| Compound | Space group | Case | Functional | Remark | Result |
|---|---|---|---|---|---|
| NiCu | R-3m | (10-14) surface | ML-r2SCAN+rVV10 | - | E$_{surf}$ 2.40 J/m^2 |
| amorphous B$_{0.39}$Ba$_{0.24}$Si$_{0.22}$Ta$_{0.15}$O$_{1.64}$ | - | - | ML-r2SCAN+rVV10 | a learned potential made the glass | dens. 4.21 g/cc |
| ZnAl$_2$B$_{28}$ | P1, no. 1 | Si substituting for B (SiB) | ML-r2SCAN with HSE06 band edges | further charges may be stable | E(+1/0) - E$_{VBM}$ 1.47 eV |
| potassium (110)/β-gallia-type gallium oxide (100) | - | - | ML-r2SCAN+rVV10 | this method failed a lab check | separation work 0.60 J/m^2 |
| monolayer HfSe2 on IrTe2 | - | - | ML-r2SCAN+rVV10 with HSE06 band edges | this method failed a lab check | Schottky barrier Φ$_n$ 0.30 eV |
| zinc gallate (ZnGa$_2$O$_4$) | P4$_1$22, no. 91 | - | ML-r2SCAN+U and PBEsol+U | - | static k value 11.0 |
| potassium tantalate/La$_{0.5}$Bi$_{0.5}$In$_{0.5}$Y$_{0.5}$O$_3$ heterojunction grown on SrTiO$_3$(001) | - | - | an ML model of a dielectric-dependent hybrid + spin-orbit coupling | this method failed a lab check | electron barrier from KTaO$_3$ into La$_{0.5}$Bi$_{0.5}$In$_{0.5}$Y$_{0.5}$O$_3$ 1.33 eV |
| Y$_2$ScNi | Pnma, no. 62 | - | ML-r2SCAN, quasi-harmonic to first order | - | mean linear thermal expansion coefficient at 300 K from r2SCAN 10.5 ppm/K |
| Sc$_2$SnTe | I4$_1$/amd, no. 141 | - | ML-r2SCAN+rVV10 | - | estimated E$_{gap}$ 0.00 eV |
| Y$_5$V$_3$O$_{12}$ | R-3, no. 148 | - | ML-DFT-r2SCAN | - | modulus of rigidity (G) 66 GPa |
| IrGe$_3$ | P2$_1$/m, no. 11 | - | ML-r2SCAN+rVV10 | without LO-TO splitting | highest-frequency Γ mode without LO–TO splitting 267 1/cm |
| GaGe$_3$N$_5$ | P6$_3$/mmc, no. 194 | - | ML-DFT-r2SCAN | - | modulus of rigidity (G) 80 GPa |